These calculated values have been blurred a little, so none is exact

| Compound | Symmetry | Case | Functional | Remark | Result |
|---|---|---|---|---|---|
| bulk hexagonal BN | - | Si substituting for B with an empty B lattice site as its nearest neighbour | approximate HSE06 | v_B can rearrange into a lower defect | binding energy of the complex formed via Si_B(0) + v_B(-2) → Si_B–v_B(-2) 2.78 eV |
| GeO2 | - | +4 state of interstitial Si, α-quartz | approximate r2SCAN | The lowest form's or the saddle's largest moves, in the smaller cell and then in HSE06, add up to over 0.8 Å, so HSE06's value is less sure | migration barrier (along [0 0 1]) 1.82 eV |
| 4H-SiC | P63mc | complex of B on the C site and substitutional Si on the C sublattice | approximate HSE06 | at or just beyond a band edge in HSE06 | transition level above valence band (+2/+1) 0.39 eV |
| α-quartz SiO2 | - | 1NN complex of Al at a site normally held by Si with the H_i defect | approximate HSE06 | - | pair binding energy at total charge +1 0.17 eV |
| zinc-blende CdTe | F-43m | Na_Cd-P_Te pair | approximate HSE06 | the host may rearrange around Na_Cd–P_Te(+2); the host may rearrange around Na_Cd–P_Te(0); a lower state of Na_Cd–P_Te(0) may be missing | E(+2/0) − E_VBM 0.52 eV |
| monoclinic HfO2 | P21/c | nearest-neighbor pair of Sn in place of one Hf atom and a Nb atom occupying a Hf site | approximate HSE06 | - | binding energy in the neutral charge state 0.14 eV |
| α-Al2O3 | R-3c | nearest-neighbour configuration of a vacancy on the O sublattice and the La-on-Al substitution | approximate HSE06 | a lower state of La_Al–v_O(+3) may be missing | binding energy of the +3 complex 1.72 eV |
| Y3Al5O12 | Ia-3d | migration of interstitial Cu, garnet, charge +2, unpaired electrons: 1 | approximate r2SCAN | - | migration barrier (along [1 -1 -1]) 1.1 eV |
| ZrSiO4 | I41/amd | N_O-N_O pair | approximate HSE06 | - | position of the +1/0 level above the VBM 2.44 eV |
| monoclinic ZrO2 | - | single C atom replacing O adjacent to Ga at a site normally held by Zr | approximate HSE06 | - | binding energy (positive if they attract) (C_O(-2) + Ga_Zr(-1) → C_O–Ga_Zr(-3)) 0.29 eV |
| monoclinic Ga2O3 | - | complex of a N_O substitution and Ti replacing a Ga atom | approximate HSE06 | - | +2/+1 charge-state transition energy above the VBM 0.8 eV |
| wurtzite AlN | P63mc | substitutional C on the N site adjacent to the Si-on-Al substitution | approximate HSE06 | - | binding energy with the Fermi level at mid-gap 1.06 eV |